Surrogate-model predictions

Ir3Si4(100) on a TiAl(110) substrate was studied in ML-predicted r2SCAN+rVV10, where its work per unit area to separate the interface into two free surfaces equals 3.52 J/m^2. Within ML-predicted r2SCAN+rVV10, Sc3InN(100) on a Ca2AsI(0001) substrate (remark: this method failed a lab check: work of separation) is found to have a work per unit area to separate the interface into two free surfaces of 0.38 J/m^2. Within ML-predicted r2SCAN+rVV10, ilmenite-type CaSnO3(10-14) on a WO3(001) substrate is found to have a work per unit area to separate the interface into two free surfaces of 0.76 J/m^2. tetragonal MoO2(100) on a NbSi2(0001) substrate was studied in ML-predicted r2SCAN+rVV10, where its work per unit area to separate the interface into two free surfaces equals 2.22 J/m^2.